Estimates, from a fitted model

# ML-estimated formation enthalpy [eV/at.]; ML-estimated bulk modulus [gigapascals]
BiAs0.1425P0.0075 is 0.01 36.4
F6 Os1 Rb2 is -2.49 24.5
La3TcO8 is -3.07 116
Ce5Si2 is -0.53 38.2
niobium tetrafluoride (space group I4_1/amd) is -3.07 37.2
Al1 I2 is -0.71 10.5
Cl1 O6 Rb1 Si1 is -1.23 34.6
Al2 Nb1 is -0.40 141